Estimates, from a fitted model

ML-estimated C12 [GPa]:
Mn₃Al₂(GeO₄)₃ = 120
RbLi₃SiO₄ = 36
LiTi2BiO6 = 78
Rb₂.₉₅K₀.₀₅As = 12
Fe₂.₉₂₅Ca₀.₀₄₁₃Ni₀.₀₃₉₇Mg₀.₀₆₉Al₁.₉Si₃O₁₂ = 110
KZr₂F₉ = 20
AlCo₃ = 150
Ce0.96Zr0.04 = 17
Hf₅Pb₃ = 90
Pd0.64Pb0.36 = 100
Mg₀.₉₈₂In₀.₀₁₈O₂H₂ = 42
Nb₀.₀₅V₀.₉₅ = 130
Rb3Gd9NiF32 = 45
Ni₀.₉₉Pt₀.₀₁ = 150
ZrPdGe = 110
Sm2Mn2O7 [Fd-3m] = 120
Sm₂Te₂S = 32
Cd₂Ge = 38
RuC = 210
CdClF = 41
Cs₂ErI₅ = 7.0
Al₀.₄Sn₀.₄Co₆.₃₂W₀.₈₈ = 160
V₀.₉₈Nb₀.₀₂ = 120
La₂OF₄ = 80
Ga0.8Co6.32Te0.66S0.22 = 120
ZnCu₀.₃Ni₀.₇ = 100
Sc₀.₁Rh₀.₉ = 150
Ni₃.₀₄Al₀.₈₂₇₂Ga₀.₀₅₂₈Ta₀.₀₈ = 150
Pt₃Sb₄.₇Te₂.₃ = 56
AgICl₄ = 16
CoCl₃ = 12
YbHf₃Al₃C₆ = 110